- magnesium chloride (0001) in P-3m1: ML-r2SCAN+rVV10 E_vac − E_VBM 8.44 eV
- orthorhombic Nb3B4 (001) contact on tetragonal Ba3SiO5 (001), coincidence cell 3: ML-r2SCAN+rVV10 with HSE06 band edges (remark: this method failed a lab check) Ec − EF at the interface 2.30 eV
- Ba2NiPtSi2 in P-4m2: ML-r2SCAN+rVV10 ΔEf -0.69 eV atom⁻¹
- cubic perovskite-structured KTaO3 (110) covered by Pt3Sn (111): ML-r2SCAN+rVV10 with HSE06 band edges Ec − EF at the interface 0.02 eV
- MnSnF6·5H2O (001) in C2: ML-r2SCAN+U+rVV10 surface energy 0.34 J/m^2
- tetragonal Sr2Nb5O9 (001) on cubic ZnFe2O4 (100): ML-r2SCAN+rVV10 (remark: this method failed a lab check) work of separation 2.44 J/m^2
- Pb solute in Au at 600 K: ML-DFT-r2SCAN ΔG_seg at grain boundaries -0.47 eV
- double-layer TaTiS5: ML-r2SCAN+rVV10 (remark: this method failed a lab check) work of separation 0.350 J/m^2
- CaAuO2 in C2/m, temperature: 300 K: ML-DFT-r2SCAN isotopically pure κph 9.3 W/(m K)
- tetragonal Ti4O5 (100) contact on hexagonal AlN (11-20): ML-r2SCAN+rVV10 with HSE06 band edges (remark: this method failed a lab check) Ec − EF at the interface 2.17 eV
- Ba2InTiS5 in Cmc21, (110) surface: ML-r2SCAN+rVV10 surface energy 0.69 J/m^2
- amorphous HfO2 with a largely disordered Al3Ti metal gate, with 4.5 interfacial O atoms per nm²: ML-DFT-r2SCAN (remark: a learned potential made the glass; this method failed a lab check) Φm,eff 3.60 eV
- cubic YH2 (110) contact on cubic NaBr (100): ML-r2SCAN+rVV10 with HSE06 band edges (remark: this method failed a lab check) Ec − EF at the interface 0.52 eV
- BaSb2O6 in P-31m, S on O's site: ML-r2SCAN with HSE06 band edges (remark: further charges may be stable) (0/1-) acceptor level above the valence band 4.93 eV
- P-62m SrP(10-10) on F-43m SiC(110): ML-r2SCAN+rVV10 (remark: this method failed a lab check) work of separation 2.01 J/m^2
- Pd8Sn in I-43m: ML-DFT-r2SCAN plasma energy 4.33 eV
- BaRu2Si2 in I4/mmm: ML-DFT-r2SCAN electrical resistivity at 300 K 26.5 micro-ohm cm
- I-42d AgInSe2(101) on I4/mmm Ba2ZnN2(110): ML-r2SCAN+rVV10 with HSE06 band edges VBM of AgInSe2 relative to Ba2ZnN2 -0.16 eV
- HfSiGeCO8 in P-62c: ML-DFT-HSE06 predicted energy gap 6.03 eV
- amorphous Si0.7Al0.3O1.85/InGaSb2 interface: ML-r2SCAN with hybrid band edges (remark: a learned potential made the glass; this method failed a lab check) CBM of Si0.7Al0.3O1.85 relative to InGaSb2 4.38 eV
- tetragonal CdZnTe2 (100) [zincblende (110)] covered by orthorhombic CaTiO3 (001): ML-r2SCAN+rVV10 with HSE06 band edges VBM of CaTiO3 relative to CdZnTe2 -2.91 eV
- ZrCuAl in Imma: ML-DFT-r2SCAN predicted energy gap 0.00 eV
- In4Bi11Te21 in R-3m, (0001) surface: ML-optB88-vdW surface energy 0.10 J/m^2
- SrCa3Au2 in Im-3m: ML-DFT-PBEsol ΔEf -0.48 eV atom⁻¹